These calculated values have been blurred a little, so none is exact

## ordered Hf0.5Zr0.5O2 (space group Pc, #7), Ta substituting for Hf complexed with Y substituting for Zr, modeled as an ordered alloy
approximate HSE results
transition level above valence band (+1/0): 0.38 eV

## 4H-SiC (space group P63mc, #186), antisite C on the Si sublattice complexed with F substituting for C
approximate HSE results
transition level above valence band (0/-1): 2.89 eV

## wurtzite AlN, C substituting for N complexed with Ti substituting for Al
approximate HSE results
transition level above valence band (0/-1): 5.82 eV

## baddeleyite (ZrO2), Cl substituting for O complexed with Si substituting for Zr
approximate HSE results
transition level above valence band (+1/-1): 4.87 eV

## diamond cubic Si, Bi on a lattice site complexed with Te on a lattice site
approximate HSE results
transition level above valence band (+3/+1): 0.25 eV

## monoclinic HfO2, Sc substituting for Hf complexed with Ti substituting for Hf
approximate HSE results
transition level above valence band (-2/-3): 5.62 eV

## cubic Sc2O3, Si substituting for Sc complexed with Si substituting for Sc
approximate HSE results
remark: the host may rearrange around Si_Sc–Si_Sc(+4)
transition level above valence band (+4/+3): 0.74 eV

## alpha-Al2O3 (space group R-3c), N on O's site next to Zn on Al's site
approximate HSE results
transition level above valence band (+2/0): 1.57 eV

## sinoite (Si2N2O), P substituting for Si complexed with H in an interstitial position
approximate HSE results
remark: some electrons of P_Si–H_i(-4) may be the host's own; P_Si–H_i(-4) may not be converged; the host may rearrange around P_Si–H_i(-4)
transition level above valence band (-2/-4): 6.96 eV

## alpha-quartz SiO2 (space group P3221), C on Si's site next to interstitial H
approximate HSE results
transition level above valence band (+1/-1): 5.08 eV

## rutile SnO2 (space group P42/mnm), F on O's site next to Zn on Sn's site
approximate HSE results
transition level above valence band (0/-1): 0.84 eV